Compound  Space group  Theory  Remark  Predicted E$_{gap}$ [eV]
Sr2Ge(Se4)(OH)6·6H2O  P-1  ML-HSE  -  1.93
GaInAu$_{2}$Si$_{4}$  Pccm  ML-HSE  -  0.00
Ba2MnWO6 (barium manganese tungstate)  C2/m  ML-HSE  -  3.16
Sr2ZnTe3  Fdd2  ML-HSE  -  2.37
Er(IO$_{3}$)$_{3}$·2H$_{2}$O  P$\bar{1}$  ML-DD-r²SCANH  4f levels left out  6.52
CaCoPO5  C2/c  ML-HSE  -  2.66
CoZn$_{12}$Cd$_{3}$Se$_{16}$  I$\bar{4}$3m  ML-HSE  -  2.31
HfTi2O6  P-62m  ML-HSE  -  3.63
Zn3WN4  Pmn21  ML-DD-r²SCANH with spin-orbit coupling  -  4.07
Sr$_{3}$GeO$_{5}$  I4/mcm  ML-HSE  -  4.47
Na2Si2O5·10H2O  C2  ML-HSE  -  6.57
ScCsSb$_{2}$S$_{2}$O$_{12}$  P$\bar{1}$  ML-HSE  -  5.25